Estimates for ideal, clean interfaces

surrogate r2SCAN+rVV10 predicts that the rhombohedral Ba3As2O8 (0001)/rhombohedral Cs2O (0001) interface has an ideal work of separation (W_sep) of 0.29 J/m². surrogate r2SCAN+rVV10 predicts that Pd(001) on Mo2N(001) (anti-anatase structure) (remark: this method has passed no lab check, and failed one on pairs that react) has a separation work of 3.73 J/m². surrogate r2SCAN+rVV10 predicts that Pm-3m PdCu3(100) on Pm-3m CsHgF3(100) (remark: this method failed a lab check: work of separation) has an ideal work of separation (W_sep) of 2.09 J/m². surrogate r2SCAN+rVV10 gives the orthorhombic K2PtS2 (011)/tetragonal BaMoO4 (101) interface an ideal work of separation (W_sep) of 0.5 J/m². surrogate r2SCAN+rVV10 predicts that the cubic RbCl (100)/anti-K2NiF4-type Ca4P2O (110) interface has an ideal work of separation (W_sep) of 0.4 J/m². surrogate r2SCAN+rVV10 predicts that P-3m1 ZrS2(0001) on R-3 ZnPdF6(0001) has an ideal work of separation (W_sep) of 0.28 J/m². surrogate r2SCAN+rVV10 predicts that the orthorhombic perovskite BaTiO3 (010)/rhombohedral Sr2NBr (10-14) interface has an ideal work of separation (W_sep) of 0.74 J/m². surrogate r2SCAN+rVV10 predicts that Cmcm VB(001) on Im-3m Mo(100) has an ideal work of separation (W_sep) of 5.46 J/m². surrogate r2SCAN+rVV10 predicts that the tetragonal Mo2N (100)/rhombohedral Sr2NBr (10-14) interface (remark: this method failed a lab check: work of separation) has an ideal work of separation (W_sep) of 1.26 J/m². surrogate r2SCAN+rVV10 predicts that Fm-3m Co(110) on Pm-3m CsPbBr3(100) (remark: this method failed a lab check: work of separation) has an ideal work of separation (W_sep) of 1.34 J/m². surrogate r2SCAN+rVV10 gives the spinel ZnCr2O4 (100)/tetragonal Bi2O2Te (103) interface an ideal work of separation (W_sep) of 1.46 J/m². surrogate r2SCAN+rVV10 gives the cubic YMg (100)/cubic MgS (100) interface (remark: this method failed a lab check: work of separation) an ideal work of separation (W_sep) of 1.53 J/m². surrogate r2SCAN+rVV10 predicts that the hexagonal NbB2 (0001)/cubic ThN (100) interface has an ideal work of separation (W_sep) of 3.43 J/m². surrogate r2SCAN+rVV10 gives the tetragonal MoB (001)/hexagonal Zr5Si3 (10-10) interface an ideal work of separation (W_sep) of 4.16 J/m². surrogate r2SCAN+rVV10 gives the cubic La (100)/cubic SrTl (100) interface an ideal work of separation (W_sep) of 1.91 J/m². surrogate r2SCAN+rVV10 predicts that Re (0001) bonded to Ru-terminated RuSi (111) (remark: this method has passed no lab check, and failed one on pairs that react) has a separation work of 4.22 J/m². surrogate r2SCAN+rVV10 predicts that CuPd (110) bonded to TiO2-terminated SrTiO3 (001) (remark: this method failed a lab check: a work of adhesion's change between two substrates) has a separation work of 1.33 J/m². surrogate r2SCAN+rVV10 predicts that the orthorhombic CaAg (010)/orthorhombic FeB (001) interface has an ideal work of separation (W_sep) of 2 J/m². surrogate r2SCAN+rVV10 gives the cubic YB12 (100)/cubic pyrochlore Ca2Ta2O7 (100) interface (remark: this method failed a lab check: work of separation) an ideal work of separation (W_sep) of 1.46 J/m². surrogate r2SCAN+rVV10 gives the tetragonal Pt3Ge (211)/tetragonal SnO2 (101) interface (remark: this method failed a lab check: work of separation) an ideal work of separation (W_sep) of 1.62 J/m². surrogate r2SCAN+rVV10 predicts that the MAX-phase Zr2InN (0001)/cubic LaH2 (111) interface has an ideal work of separation (W_sep) of 1.91 J/m². surrogate r2SCAN+rVV10 predicts that the orthorhombic Ag2SO4 (001)/cubic GaAs (110) interface has an ideal work of separation (W_sep) of 0.75 J/m². surrogate r2SCAN+rVV10 gives R-3m BaTiF6(01-12) on F-43m ZnTe(110) an ideal work of separation (W_sep) of 0.21 J/m². surrogate r2SCAN+rVV10 predicts that the orthorhombic PdSi (101)/orthorhombic Ca2Sn (001) interface (remark: this method failed a lab check: work of separation) has an ideal work of separation (W_sep) of 1.75 J/m².